Provenance: each value below was estimated by a machine-learned model emulating the named method, and none was calculated or measured. Some random noise has been added.

The defect-pair binding energy (all species neutral, positive for attraction) obtained with ML-predicted HSE06 hybrid DFT for scandium occupying one Mo site and tellurium substituting for S side by side in 1L-MoS2 is 0.7 eV.
The ML-predicted r2SCAN meta-GGA data give the relaxed separation energy per unit area for TiN(001) bonded to Si2N2O(110) with 2.4 atoms of oxygen per square nanometre in between (remark: not checked against measurements) as 0.9 J m⁻².
For reference, the ML-predicted r2SCAN meta-GGA segregation energy per dopant atom for the Sb_Si substitutional defect at the interface of Gd3Si5 on Si(110) (remark: an idealized interface) is -0.8 eV.
Applied to an interface between BaSi and Si(001) containing the Na_i defect (remark: an idealized interface), ML-predicted r2SCAN meta-GGA gives the bulk-to-interface segregation energy as about -2.0 eV.
As for a carbon–calcium defect pair (C$_\text{i}$–Ca$_\text{Al}$) in rhombohedral perovskite lanthanum aluminate, the pair binding energy (neutral pair from neutral constituents, positive means attraction) with ML-predicted HSE06 hybrid DFT comes out at about 1.48 eV.
Based on ML-predicted r2SCAN+rVV10, the work of separation for the interface between Ti(0001) and Al-terminated Ti2AlC(0001) containing fluorine at a dose of 1.1e15 cm^-2 (remark: this method has passed no lab check, and failed one on pairs that react) is estimated at 0.62 J m⁻².
For a system consisting of Nb(110) on GaN(10-10) with 6.1 atoms/nm² of fluorine where the two meet (remark: not checked against measurements), the ML-predicted r2SCAN meta-GGA relaxed work of separation is 0.70 J m⁻².
For a system consisting of the Cu_i defect at the interface of Si(001) with an overlayer of Ag3Sn (relaxed from COD 9011118) (remark: an idealized interface), the ML-predicted r2SCAN meta-GGA segregation energy (negative when the best interface site is more stable than a site inside the semiconductor) is about -1.4 eV.
We report the ML-predicted HSE06 hybrid DFT pairing energy for neutral pair from neutral constituents (isolated defects minus complex) for F_O–W_i in tetragonal SrTiO3 (I4/mcm, No. 140) as -0.7 eV.
With ML-predicted r2SCAN meta-GGA, the bulk-to-interface segregation energy for an extra manganese atom between lattice sites where ZrVSi meets Si(110) (remark: an idealized interface) is -1.9 eV.
